Surrogate-model predictions

Calculations on Ima2 Sr₂In₂O₅(100) on a F-43m indium phosphide (110) substrate with surrogate r²SCAN+rVV10 yield an interface separation energy of 2.13 J/m².
With surrogate r²SCAN+rVV10, we obtain for Rh(001) on InTaO4(010) (wolframite structure) (remark: this method failed a lab check: a work of adhesion's change between two substrates) a work of interfacial separation per unit area of 1.8 J/m².
With surrogate r²SCAN+rVV10, we obtain for Pnma AlO₂H(100) on a F-43m cadmium sulfide (110) substrate an interface separation energy of 0.6 J/m².
With surrogate r²SCAN+rVV10, we obtain for C2/m niobium diantimonide (10-1) on an I4/mmm NbGa₃(101) substrate an interface separation energy of 2.46 J/m².
With surrogate r²SCAN+rVV10, we obtain for I-42d cadmium germanium arsenide (110) on an I4/mcm thallium indium ditelluride (110) substrate an interface separation energy of 0.9 J/m².
Calculations on Pnma Na2S5(110) on F-43m ZnSe(110) with surrogate r²SCAN+rVV10 yield an interface separation energy of 0.35 J/m².
Calculations on P6/mmm hafnium diboride (11-20) on a F-43m beryllium selenide (110) substrate with surrogate r²SCAN+rVV10 (remark: this method failed a lab check: work of separation) yield an interface separation energy of 1.69 J/m².
With surrogate r²SCAN+rVV10, we obtain for 4H silicon carbide (0001)A on a P6₃mc gallium nitride (0001)B substrate an interface separation energy of 6.49 J/m².
Calculations on I4/mmm diplatinum silicide (101) on a R-3c tellurium trioxide (01-12) substrate with surrogate r²SCAN+rVV10 (remark: this method failed a lab check: work of separation) yield an interface separation energy of 2.34 J/m².
With surrogate r²SCAN+rVV10, we obtain for Pnma SrHfO3(010) on Fd-3m ZnFe2O4(100) an interface separation energy of 2.16 J/m².
Calculations on Fm-3m nickel(111) on a P6₃/mmc AuSn(0001) substrate with surrogate r²SCAN+rVV10 yield an interface separation energy of 2.73 J/m².
Calculations on Pnma CsPbBr3(010) on I4/mmm XeF2(101) with surrogate r²SCAN+rVV10 yield an interface separation energy of 0.23 J/m².
Calculations on P4/mmm BaNb₇O₉(001) on a Cmcm CaAg(001) substrate with surrogate r²SCAN+rVV10 yield an interface separation energy of 1.55 J/m².
Calculations on Pm-3m Ti₃AlC(111) on an Im-3m sodium(100) substrate with surrogate r²SCAN+rVV10 yield an interface separation energy of 1.43 J/m².
Calculations on P6/mmm hafnium diboride (11-20) on a Cmcm Pd₃Te₂(110) substrate with surrogate r²SCAN+rVV10 yield an interface separation energy of 2.93 J/m².
With surrogate r²SCAN+rVV10, we obtain for P-3m1 CaCd₂As₂(0001) on a F-43m gallium antimonide (111)A substrate an interface separation energy of 0.67 J/m².
With surrogate r²SCAN+rVV10, we obtain for Pnma SRO(010) on a Pm-3m YZn(100) substrate an interface separation energy of 5.39 J/m².
Calculations on CuZn(110) on ZrSiO4(100) (zircon structure) with surrogate r²SCAN+rVV10 (remark: this method failed a lab check: a work of adhesion's change between two substrates) yield a work of interfacial separation per unit area of 0.76 J/m².
With surrogate r²SCAN+rVV10, we obtain for Im-3m tungsten(111) on a P6₃/mmc Ti₂GaN(0001) substrate an interface separation energy of 4.59 J/m².
With surrogate r²SCAN+rVV10, we obtain for P4₂/mnm ruthenium dioxide (100) on a P-6m2 LiPd(10-10) substrate an interface separation energy of 2.7 J/m².
Calculations on Fm-3m Co2MnSn(110) on Fm-3m CoSi2(110) with surrogate r²SCAN+rVV10 yield an interface separation energy of 3.85 J/m².
Calculations on I4/mcm dihafnium silicide (001) on a P-6m2 tungsten carbide (10-10) substrate with surrogate r²SCAN+rVV10 yield an interface separation energy of 5.47 J/m².
With surrogate r²SCAN+rVV10, we obtain for Cmce cobalt digermanide (110) on a P6₃/mmc titanium silicon carbide (0001) substrate an interface separation energy of 4.72 J/m².
Calculations on Fm-3m ThGe(100) on a Fm-3m tantalum nitride (100) substrate with surrogate r²SCAN+rVV10 yield an interface separation energy of 2.04 J/m².
Calculations on P-6m2 NbN(10-10) on Fd-3m LuRh2(100) with surrogate r²SCAN+rVV10 yield an interface separation energy of 2.76 J/m².
With surrogate r²SCAN+rVV10, we obtain for Pm-3m BaNbO3(100) on I4/mmm Na4OI2(001) (remark: this method failed a lab check: work of separation) an interface separation energy of 0.41 J/m².
Calculations on Pm-3m ruthenium aluminide (110) on a Fm-3m rubidium iodide (110) substrate with surrogate r²SCAN+rVV10 (remark: this method failed a lab check: work of separation) yield an interface separation energy of 0.55 J/m².
Calculations on P2₁3 cobalt monosilicide (100) on a Pm-3m MgPd(110) substrate with surrogate r²SCAN+rVV10 yield an interface separation energy of 2.72 J/m².
Calculations on Fm-3m gold(110) on an Immm Li₂PdO₂(011) substrate with surrogate r²SCAN+rVV10 (remark: this method failed a lab check: work of separation) yield an interface separation energy of 1.01 J/m².
Calculations on Pm-3m YPt₃(100) on a Pm-3m SrTl(100) substrate with surrogate r²SCAN+rVV10 yield an interface separation energy of 3.25 J/m².
Calculations on P-3m1 MgBr2(0001) on P63/mmc Li3As(10-10) with surrogate r²SCAN+rVV10 yield an interface separation energy of 0.22 J/m².
With surrogate r²SCAN+rVV10, we obtain for Pnma YCuS₂(001) on a P-3m1 SrMg₂As₂(0001) substrate an interface separation energy of 0.68 J/m².